Surrogate-model predictions

{"compound": "ZnSe", "space_group": "#216", "system": "diffusion of interstitial Mo, zinc-blende, net charge +4", "method": "ML-predicted r²SCAN", "migration barrier [eV]": 1.49}
{"compound": "WSe₂", "space_group": "#194", "system": "diffusion of interstitial Cr, bulk 2H, doubly positive", "method": "ML-predicted r²SCAN", "migration barrier [eV]": 1.1}
{"compound": "HfO₂", "space_group": "#29", "system": "diffusion of interstitial Pd, polar orthorhombic, net charge 0", "method": "ML-HSE", "migration barrier [eV]": 1.17}
{"compound": "ZnS", "space_group": "#216", "system": "V_Zn-mediated Ge_Zn diffusion, zinc-blende, net charge 0", "method": "ML-predicted r²SCAN", "migration barrier [eV]": 1.8}